Output of a DFT surrogate.

We ran ML-r²SCAN+U on MoO(AsO4) (space group Pnma) and found that its predicted VBM–CBM gap is 1.95 eV.
When MgCoSb2W2O11 (space group I4/mmm) is calculated with ML-r²SCAN+U, the predicted VBM–CBM gap is 2.10 eV.
We ran ML-r²SCAN+rVV10 on Ca2Mg3Al (space group P63/mmc) and found that its predicted VBM–CBM gap is 0.00 eV.
We ran ML-r²SCAN+rVV10 on SrLa7Mn3Sb8P4 (space group Cm) and found that its predicted VBM–CBM gap is 0.00 eV.